Output of a DFT surrogate:

Calculations on Ca3NaSi8 (space group R-3m, No. 166) with ML-r2SCAN meta-GGA yield a mean atomic volume of 21.4 Å^3/atom.
With ML-r2SCAN meta-GGA, we obtain for NpCa2Rb2O6 (space group C2/m, No. 12) a spin-orbit-corrected formation energy per atom of -2.88 eV atom⁻¹.